Machine-learning estimates, not calculations

1. corundum (Al2O3), Ga_O substitution paired with S substituting for O: ML-predicted HSE06 (remark: shallow levels aren't counted) (+1/0) level measured from the valence band maximum 3.83 eV
2. quartz-type GeO2, P at a site normally held by O with a single Ti atom replacing Ge as its nearest neighbour: ML-predicted HSE06 (remark: shallow levels aren't counted) transition level for 0/-1 relative to the VBM 3.52 eV
3. polar orthorhombic HfO2, substitutional Mo on the Hf site adjacent to the V_Hf defect: surrogate HSE06 (remark: shallow levels aren't counted) ε(-2/-3) − E_V 3.65 eV
4. wurtzite GaN (P63mc), Re replacing a Ga atom paired with Ta at a Ga site: estimated HSE06 (remark: shallow levels aren't counted) transition level for +4/+3 relative to the VBM 0.58 eV